According to ML-r2SCAN shifted to the HSE06 gap, monoclinic Rb<sub>2</sub>MnAuH<sub>6</sub> (space group C2/m) has a refractive index at 589 nm of 2.1.

At the ML-r2SCAN+U shifted to the HSE06 gap level, triclinic BaCo<sub>2</sub>SnO<sub>6</sub> (space group P-1) shows a refractive index at 589 nm of 2.1.

According to ML-r2SCAN+U shifted to the HSE06 gap, ErCoO3 (space group Pnma) has a refractive index at 589 nm of 2.5.

According to ML-r2SCAN+rVV10 shifted to the HSE06 gap, orthorhombic NaGe<sub>3</sub>N<sub>4</sub> (space group Pbca) has a refractive index at 589 nm of 2.2.

At the ML-r2SCAN shifted to the HSE06 gap level, orthorhombic Cs<sub>2</sub>TiO<sub>3</sub> (space group Pnma) shows a refractive index at 589 nm of 1.8.

According to ML-r2SCAN shifted to the HSE06 gap, triclinic BaTi<sub>2</sub>ZnCd<sub>2</sub>C<sub>2</sub>O<sub>12</sub> (space group P-1) has a refractive index at 589 nm of 2.0.

According to ML-r2SCAN shifted to the HSE06 gap, rhombohedral Na<sub>3</sub>Al<sub>3</sub>HfS<sub>8</sub> (space group R-3m) has a refractive index at 589 nm of 2.4.

At the ML-r2SCAN+rVV10 shifted to the HSE06 gap level, monoclinic LiTcBr<sub>5</sub> (space group C2/c) shows a refractive index at 589 nm of 2.7.

According to ML-r2SCAN+rVV10 shifted to the HSE06 gap, Ge32H30Zn2Br6O6 (space group P-1) has a refractive index at 589 nm of 2.7.

According to ML-r2SCAN+U shifted to the HSE06 gap, CaMn2InGe2O9 (space group C2/c) has a refractive index at 589 nm of 2.0.

At the ML-r2SCAN shifted to the HSE06 gap level, orthorhombic Ca<sub>2</sub>BiTaO<sub>6</sub> (space group Cmc2<sub>1</sub>) shows a refractive index at 589 nm of 2.0.

According to ML-r2SCAN+U shifted to the HSE06 gap, Sr3ZrCoO6 (space group R-3c) has a refractive index at 589 nm of 2.0.

At the ML-r2SCAN shifted to the HSE06 gap level, monoclinic Hf<sub>2</sub>NbO<sub>2</sub>(TeO<sub>3</sub>)<sub>2</sub>Cl (space group P2<sub>1</sub>) shows a refractive index at 589 nm of 2.2.

According to ML-r2SCAN shifted to the HSE06 gap, rhombohedral BaHfF<sub>6</sub> (space group R-3m) has a refractive index at 589 nm of 1.5.

According to ML-r2SCAN shifted to the HSE06 gap, tetragonal Na<sub>3</sub>Cu<sub>2</sub>PdF<sub>9</sub> (space group I-4m2) has a refractive index at 589 nm of 1.6.

At the ML-r2SCAN shifted to the HSE06 gap level, trigonal Fr<sub>3</sub>LaSb<sub>2</sub>O<sub>6</sub> (space group P-3m1) shows a refractive index at 589 nm of 2.0.

At the ML-r2SCAN+U+rVV10 shifted to the HSE06 gap level, monoclinic Cs<sub>3</sub>VCl<sub>6</sub> (space group C2/c) shows a refractive index at 589 nm of 1.7.

At the ML-r2SCAN shifted to the HSE06 gap level, triclinic AgAsTeO<sub>5</sub> (space group P-1) shows a refractive index at 589 nm of 2.1.

According to ML-r2SCAN+rVV10 shifted to the HSE06 gap, rhombohedral LaSbO<sub>3</sub> (space group R-3m) has a refractive index at 589 nm of 2.1.

According to ML-r2SCAN+U shifted to the HSE06 gap, orthorhombic MgBiO(BO<sub>3</sub>) (space group Pnma) has a refractive index at 589 nm of 2.0.

At the ML-r2SCAN+rVV10 shifted to the HSE06 gap level, CsRbPdCl5F (space group I4mm) shows a refractive index at 589 nm of 2.1.

According to ML-r2SCAN shifted to the HSE06 gap, monoclinic KCe(CO<sub>3</sub>)(SbO<sub>4</sub>) (space group P2<sub>1</sub>) has a refractive index at 589 nm of 1.9.

According to ML-r2SCAN+rVV10 shifted to the HSE06 gap, rhombohedral InTaF<sub>6</sub> (space group R-3m) has a refractive index at 589 nm of 1.7.

According to ML-r2SCAN+rVV10 shifted to the HSE06 gap, CsK3CrAg3P2Se10 (space group C2/c) has a refractive index at 589 nm of 2.6.

At the ML-r2SCAN shifted to the HSE06 gap level, MgCl2 (space group Pbca) shows a refractive index at 589 nm of 1.7.

According to ML-r2SCAN+U shifted to the HSE06 gap, Zr3Ta6TiGeO24 (space group Pm) has a refractive index at 589 nm of 2.2.

According to ML-r2SCAN shifted to the HSE06 gap, SrCuW2O8 (space group P-1) has a refractive index at 589 nm of 2.1.

At the ML-r2SCAN shifted to the HSE06 gap level, monoclinic Na<sub>3</sub>Sr(CO<sub>3</sub>)(AsO<sub>4</sub>) (space group P2<sub>1</sub>/m) shows a refractive index at 589 nm of 1.6.

According to ML-r2SCAN shifted to the HSE06 gap, PbLuAuSe3 (space group Cmcm) has a refractive index at 589 nm of 4.1.

At the ML-r2SCAN+rVV10 shifted to the HSE06 gap level, orthorhombic CdP<sub>8</sub>N<sub>14</sub> (space group Cmce) shows a refractive index at 589 nm of 2.0.

At the ML-r2SCAN+rVV10 shifted to the HSE06 gap level, monoclinic Cr<sub>2</sub>SnSe<sub>6</sub>O<sub>2</sub> (space group P2<sub>1</sub>) shows a refractive index at 589 nm of 3.4.

According to ML-r2SCAN shifted to the HSE06 gap, trigonal Rb<sub>3</sub>MgZn<sub>2</sub>F<sub>9</sub> (space group P-3m1) has a refractive index at 589 nm of 1.5.